Machine-learning estimates, not calculations

ML-r2SCAN+rVV10 predicts that ZrRh3(100) with a PdAs2(110) overlayer has a work of interfacial separation of 3.47 J/m^2.

ML-r2SCAN+rVV10 gives Sb2Se3(100) with an ErAuSn(110) overlayer a work of interfacial separation of 1.37 J/m^2.

ML-r2SCAN+rVV10 gives Im-3m Ir3Ge7(100) on I41/a SrZnF4(001) (remark: this method failed a lab check: work of separation) a work of interfacial separation of 0.51 J/m^2.

ML-r2SCAN+rVV10 gives Li2AgSb(110) with an OsSi(110) overlayer a work of interfacial separation of 1.94 J/m^2.

ML-r2SCAN+rVV10 gives Sc3InN(111) with a Nb3Pt(111) overlayer a work of interfacial separation of 3.32 J/m^2.

ML-r2SCAN+rVV10 predicts that Sb2TeSe2(0001) with a NaAlF4(010) overlayer has a work of interfacial separation of 0.22 J/m^2.

ML-r2SCAN+rVV10 predicts that LuVO4(100) with a Th2N2Te(101) overlayer has a work of interfacial separation of 0.86 J/m^2.

ML-r2SCAN+rVV10 gives I4/mmm VNi3(112) on P-6m2 MoC(10-10) a work of interfacial separation of 5.46 J/m^2.